Estimates, from a fitted model

Columns: ML-estimated band gap [eV]; ML-estimated bulk modulus [gigapascals]
CaS₀.₂W₀.₈O₄ | 4.59 79
Cs2Zn3Te4 | 2.71 21.7
As₁.₈₄Sb₀.₁₆S₃ | 2.31 15.5
TlGaAs2S6 | 2.22 21.6
NbTaMoO₈ | 3.06 75
In₂La₃O₇I | 3.53 99
Mn0.25Co0.75Sb2Se4 | 0.63 32.7
Cu₃As₀.₅Sb₀.₅S₄ [I-42m] | 1.02 76